Task: estimate the ML-r2SCAN+rVV10 result for As3 Cu4 K1 Rb4 [C2].
Answer: direction-averaged coefficient of linear thermal expansion (CLTE) at 300 K 23 ×10⁻⁶ K⁻¹

Q: What does ML-r2SCAN meta-GGA give for NbIr on ZnTe(001)?
A: The interface energy E_int is 1.2 J/m².

Task: estimate the ML-r2SCAN meta-GGA result for the (01-15) surface plane of Po4 Rb3 [R-3m].
Answer: E_vac − EF 3.5 eV

Q: What does ML-r2SCAN meta-GGA give for Mn1 Sb2 Se4 [R-3m]?
A: The estimated VBM–CBM gap is 0.7 eV.

Task: estimate the ML-HSE06 hybrid DFT result for the (101) surface plane of As2 Cd1 Si1 [I-42d] (from the bulk band edges).
Answer: ionization potential 4.8 eV

Task: estimate the ML-HSEsol result for Ba16Ag15CSb15Te [Amm2].
Answer: E_form -0.8 eV atom⁻¹

Task: estimate the ML-r2SCAN+rVV10 result for Na1 O7 P2 Rh1 [P-1].
Answer: estimated VBM–CBM gap 1.9 eV

Q: What does ML-r2SCAN+rVV10 give for Cl5 Np1 [C2/c]?
A: The K0 is 14 GPa.

Q: What does ML-HSE06 with spin-orbit coupling where it matters, over all directions give for Pb2Al2O5 [Pbam]?
A: The effective mass of electrons is 0.5 mₑ.

Q: What does an ML model of a dielectric-dependent hybrid + spin-orbit coupling give for the PbZrO3/BaTiO3 heterojunction, pseudomorphic on SrTiO3(001) (remark: this method failed a lab check)?
A: The electron barrier from the first layer into the second layer is -0.6 eV.

Q: What does ML-r2SCAN+rVV10 give for amorphous Si56Cu20Al15B9 oxide (remark: a learned potential made the glass)?
A: The material density is 2.7 g/cm^3.

Q: What does ML-r2SCAN with HSE06 band edges give for the point defect As_S in S3 Ta1 Tl1 [Pnma] (in the growth regime where the defect forms most readily) (remark: further charges may be stable)?
A: The defect formation energy at mid-gap is 1.0 eV.

Q: What does ML-r2SCAN meta-GGA give for Au1 Co2 Ni12 Pd1 [R-3m]?
A: The ħω_p is 5.7 eV.

Q: What does ML-r2SCAN meta-GGA give for a dilute Sb solute in Ir [Fm-3m]?
A: The E_sol relative to the pure solute element is 1.3 eV.

Q: What does ML-r2SCAN+rVV10 give for Bi2Te2S [P-31m]?
A: The direction-averaged coefficient of linear thermal expansion (CLTE) at 300 K is 14 ×10⁻⁶ K⁻¹.

Q: What does ML-r2SCAN meta-GGA give for Al2 Cu1 Hf2 [P4/mbm]?
A: The ħω_p is 3.0 eV.

Task: estimate the ML-r2SCAN meta-GGA result for the interchange of one Lu atom and one Te atom in Cu3 Lu3 Sc2 Te10 [P31m] (charge: 0).
Answer: defect formation energy E_form of a closely spaced antisite pair 4.2 eV

Q: What does ML-r2SCAN meta-GGA give for Al8 Na1 Rh1 Sc2 Y1 Zr3 [I-4m2]?
A: The ħω_p is 2.6 eV.

Task: estimate the ML-DFT (PBEsol) result for the (110) surface plane of Al1 Pt2 [Fm-3m].
Answer: E_vac − EF 5.0 eV

Task: estimate the ML-r2SCAN meta-GGA result for As1 Nb3 O24 P6 [R3].
Answer: electronic dielectric permittivity εel (r2SCAN meta-GGA) 3.5

Task: estimate the ML-r2SCAN meta-GGA result for Sc5S7 [C2/m].
Answer: ρ(300 K) 73 uOhm cm

Q: What does ML-r2SCAN+rVV10 with HSE06 band edges give for monolayer PdSe2 on a CuZn(110) electrode (remark: this method failed a lab check)?
A: The φBn is 0.9 eV.

Task: estimate the ML-r2SCAN meta-GGA result for La4Ga3 [C2221].
Answer: E_form -0.6 eV atom⁻¹

Task: estimate the ML-r2SCAN+U and HSE06 result for Bi2 Ge1 In1 O6 [P1].
Answer: ε∞ 5.5

Q: What does ML-HSE06 hybrid DFT give for Ag1 Ho1 Se2 [I4_1md]?
A: The εs is 19.

Q: What does ML-HSE06 + spin-orbit coupling give for the MgS/GaSb0.25As0.75 heterojunction, pseudomorphic on Ge(001) (remark: this method failed a lab check)?
A: The electron barrier from the first layer into the second layer is -0.5 eV.

Task: estimate the ML-HSE06 + spin-orbit coupling result for the GaSb0.5625As0.4375/Mg0.8125Hg0.1875Se heterojunction, pseudomorphic on InP(001) (remark: this method failed a lab check).
Answer: electron barrier from the first layer into the second layer -0.1 eV

Q: What does ML-HSE06+D3 give for CuCd2GaTe4 [I-42m]?
A: The εs is 11.

Q: What does ML-r2SCAN meta-GGA give for Fe1 Pd1 Zn1 [P4/nmm]?
A: The ρ(300 K) is 9 uOhm cm.

Task: estimate the ML-r2SCAN with HSE06 band edges result for PtSn2 in contact with BP(001) (remark: this method failed a lab check).
Answer: φBn 1.2 eV

Q: What does ML-r2SCAN meta-GGA give for LaInNb2O8 [I-4m2]?
A: The ε∞ is 4.0.

Task: estimate the ML-r2SCAN+rVV10 result for the interchange of one Se atom and one Sc atom in Ca1 Sc2 Se4 [R3] (charge: 0).
Answer: defect formation energy E_form of a closely spaced antisite pair 5.6 eV